# Machine-learning estimates

formula  symmetry  system  method  result
Ba2NiWGe6  Fm-3m  -  ML-r²SCAN+U  position of the reflectivity dip 502 nm
Zn2Be11S12  I-4m2  at 300 K  ML-r2SCAN  median mean free path of heat carriers 88 nm
VNi2Zn3  P4/mmm  -  ML-r2SCAN  stiffness coefficient c11 222 GPa
SrNi2F6  P-31m  -  ML-r²SCAN+U  longitudinal wave speed cL 5.26 km/s